formula & method & dipole-induced potential shift at the interface [eV] \\
\hline
Fm-3m Cu(100) on Ima2 Ba2In2O5(100) & ML-r2SCAN+rVV10 & 0.0 \\
hexagonal C(0001) on cubic GaSb(110) & ML-r2SCAN+rVV10 & -0.2 \\
Fm-3m CaO(100) on R3m BaTiO3(11-20) & ML-r2SCAN+rVV10 & -0.5 \\
P4/nmm AcOBr(001) on P-43m Cu3NbS4(110), fit 2 & ML-r2SCAN+rVV10 & -0.2 \\
orthorhombic LaYO$_3$(110) on monoclinic Lu$_2$SiO$_5$(11-1) & ML-r2SCAN+rVV10 & -1.4 \\
Fm-3m Rb2PtCl6(111) on F-43m InAs(110) & ML-r2SCAN+rVV10 & 0.3 \\
Cmcm LaRh(010) on Cmc21 Bi2GeO5(100) & ML-r2SCAN+rVV10 & -2.0 \\
monoclinic As$_2$Se$_3$(010) on cubic LaAlO$_3$(110) & ML-r2SCAN+rVV10 & -0.1 \\